{"formula": "Ba3HfCr3Ru2O18", "sg": "P-1", "case": "at 300 K", "xc": "ML-r2SCAN", "isochoric heat capacity [MJ/(m³ K)]": 2.1}
{"formula": "Ba5GeP2S4", "sg": "P1", "case": "at 300 K", "xc": "ML-r²SCAN+rVV10", "isochoric heat capacity [MJ/(m³ K)]": 1.3}
{"formula": "KBa12Si4O18(SO4)2F", "sg": "R-3m", "case": "at 300 K", "xc": "ML-r2SCAN", "isochoric heat capacity [MJ/(m³ K)]": 1.9}
{"formula": "Ra3In2O6", "sg": "I4/mmm", "case": "at 300 K", "xc": "ML-r2SCAN", "isochoric heat capacity [MJ/(m³ K)]": 2.0}